Predictions of a model fitted to DFT for possibly hypothetical materials (not calculations)

ML-r2SCAN, quasi-harmonic to first order gives PbMgGeS4 [I-4] a direction-averaged linear expansion coefficient α_L(300 K) computed with the r2SCAN functional of 13.2 ppm/°C.

ML-r2SCAN, quasi-harmonic to first order predicts that AlZnCdAgTe4 [P-1] has a direction-averaged linear expansion coefficient α_L(300 K) computed with the r2SCAN functional of 7.6 ppm/°C.

ML-r2SCAN+rVV10, quasi-harmonic to first order predicts that NaLiSi10O21 [P-1] has a direction-averaged linear expansion coefficient α_L(300 K) computed with the r2SCAN functional of 7.1 ppm/°C.

ML-r2SCAN, quasi-harmonic to first order gives K6Mn7Co3Si2 [P-6m2] a direction-averaged linear expansion coefficient α_L(300 K) computed with the r2SCAN functional of 22.5 ppm/°C.

ML-r2SCAN, quasi-harmonic to first order gives HTi2N3 [Cmcm] a direction-averaged linear expansion coefficient α_L(300 K) computed with the r2SCAN functional of 7.4 ppm/°C.

ML-r2SCAN+rVV10 gives Sr8AgBi5 [I-4] a mean linear CTE at room temperature of 16.3 ppm/°C.

ML-DFT (r2SCAN) gives Sr2La4Nd2CdO12 [Pnma] a mean linear CTE at room temperature of 10.0 ppm/°C.

ML-r2SCAN, quasi-harmonic to first order predicts that NdCoGe3 [I4mm] has a direction-averaged linear expansion coefficient α_L(300 K) computed with the r2SCAN functional of 12.1 ppm/°C.